Estimated by a model fitted to DFT

With ML-r²SCAN+rVV10, we obtain for Al(100) [Fm3̄m] grown on InAs(100) [F4̄3m] (remark: this method failed a lab check: work of separation) a separation work of 1.5 J m⁻².
With ML-r²SCAN+rVV10, we obtain for Cmcm CrB(010) on P4/nmm ZrSiS(001) a separation work of 2.3 J m⁻².
With ML-r²SCAN+rVV10, we obtain for P-6m2 NbN(10-10) on P-6m2 WN(0001) a separation work of 4 J m⁻².
Calculations on Sc₅Ge₃(0001) [P6₃/mcm] grown on TlSbTe₂(011̄2) [R3̄m] with ML-r²SCAN+rVV10 (remark: this method failed a lab check: work of separation) yield a separation work of 1.9 J m⁻².
Calculations on Pnnm Pd2B(110) on P21/m V2O5(001) with ML-r²SCAN+rVV10 (remark: this method failed a lab check: work of separation) yield a separation work of 0.9 J m⁻².
With ML-r²SCAN+rVV10, we obtain for Cu₆Sn₅(100) [C2/c] grown on Sr₂GeSe₄(010) [Ama2] (remark: this method failed a lab check: work of separation) a separation work of 0.8 J m⁻².
Calculations on TiRu(100) [Pm3̄m] grown on V₃S(100) [I4̄2m] with ML-r²SCAN+rVV10 yield a separation work of 4.5 J m⁻².
Calculations on TiC(100) [Fm3̄m] grown on LaRh₂(110) [Fd3̄m] with ML-r²SCAN+rVV10 yield a separation work of 2.7 J m⁻².
With ML-r²SCAN+rVV10, we obtain for the interface between V(110) and NaCl(110) (rock salt type) (remark: this method failed a lab check: a work of adhesion's change between two substrates) an ideal work of separation (W_sep) of 0.8 J m⁻².
With ML-r²SCAN+rVV10, we obtain for CaBr₂(110) [Pnnm] grown on SnO₂(100) [P4₂/mnm] a separation work of 0.8 J m⁻².
With ML-r²SCAN+rVV10, we obtain for PdHg(110) [P4/mmm] grown on Be(0001) [P6₃/mmc] a separation work of 2.5 J m⁻².
With ML-r²SCAN+rVV10, we obtain for TaRu(110) [P4/mmm] grown on BaSnO₃(110) [Pm3̄m] (remark: this method failed a lab check: work of separation) a separation work of 3 J m⁻².
With ML-r²SCAN+rVV10, we obtain for the interface between Au(001) and SrSnO₃(001) (orthorhombic perovskite type) (remark: this method failed a lab check: a work of adhesion's change between two substrates) an ideal work of separation (W_sep) of 1.2 J m⁻².
With ML-r²SCAN+rVV10, we obtain for ScPtSb(110) [F4̄3m] grown on Na₂PtO₂(010) [Immm] a separation work of 1.3 J m⁻².
With ML-r²SCAN+rVV10, we obtain for Ir₂Si(010) [Pnma] grown on Zr₅Te₄(100) [I4/m] a separation work of 2.4 J m⁻².
With ML-r²SCAN+rVV10, we obtain for YSi₂(101̄1) [P6/mmm] grown on 4H SiC(112̄0) (remark: this method failed a lab check: work of separation) a separation work of 2 J m⁻².
With ML-r²SCAN+rVV10, we obtain for KAlF₄(001) [P4/mbm] grown on PbTe(100) [Fm3̄m] a separation work of 0.2 J m⁻².
Calculations on CuAu₃(111) [Pm3̄m] grown on Sr₂Nb₂O₇(010) [Cmc2₁] with ML-r²SCAN+rVV10 (remark: this method failed a lab check: work of separation) yield a separation work of 0.6 J m⁻².
With ML-r²SCAN+rVV10, we obtain for Pn-3m Cu2O(111) on P-3m1 MgBe2N2(0001) a separation work of 1.5 J m⁻².
With ML-r²SCAN+rVV10, we obtain for I4/mmm TiAl3(112) on R-3m CuRhO2(10-11) (remark: this method failed a lab check: work of separation) a separation work of 3.5 J m⁻².
Calculations on C(0001) [P6₃/mmc] grown on CdCN₂(011̄2) [R3̄m] with ML-r²SCAN+rVV10 (remark: this method failed a lab check: work of separation) yield a separation work of 0.4 J m⁻².
Calculations on YPd₃(111) [Pm3̄m] grown on Si(111) [Fd3̄m] with ML-r²SCAN+rVV10 (remark: this method failed a lab check: work of separation) yield a separation work of 3 J m⁻².
Calculations on ZrTe(101̄0) [P6̄m2] grown on YSi₂(001) [I4₁/amd] with ML-r²SCAN+rVV10 yield a separation work of 1 J m⁻².
Calculations on I4/mcm Ta5Si3(211) on P4/mmm CoPt(100) with ML-r²SCAN+rVV10 yield a separation work of 4.8 J m⁻².
With ML-r²SCAN+rVV10, we obtain for Ag₃Sn(001) [Pmmn] grown on Ba₃MgNb₂O₉(0001) [P3̄m1] (remark: this method failed a lab check: work of separation) a separation work of 1 J m⁻².
With ML-r²SCAN+rVV10, we obtain for BiVO₄(111̄) [C2/c] grown on Ag₂ZnSiS₄(010) [Pc] a separation work of 0.5 J m⁻².
With ML-r²SCAN+rVV10, we obtain for SrAg₅(0001) [P6/mmm] grown on Ti₂Se(010) [Pnnm] a separation work of 1.9 J m⁻².
Calculations on Cmcm NbB(001) on I4/mmm Ba3In2O6(001) with ML-r²SCAN+rVV10 (remark: this method failed a lab check: work of separation) yield a separation work of 2.2 J m⁻².
Calculations on LaZn₅(0001) [P6/mmm] grown on AlN(0001)A [P6₃mc] with ML-r²SCAN+rVV10 (remark: this method failed a lab check: work of separation) yield a separation work of 2.5 J m⁻².
Calculations on Ag(111) [Fm3̄m] grown on Sb₂Te₂Se(0001) [R3̄m] with ML-r²SCAN+rVV10 (remark: this method failed a lab check: work of separation) yield a separation work of 0.7 J m⁻².
Calculations on P63/mmc Ti2GaC(10-10) on Pna21 ZnCl2(010) with ML-r²SCAN+rVV10 (remark: this method failed a lab check: work of separation) yield a separation work of 0.9 J m⁻².
Calculations on Immm Nb3B4(001) on Fm-3m Co2MnSi(111) with ML-r²SCAN+rVV10 yield a separation work of 4.9 J m⁻².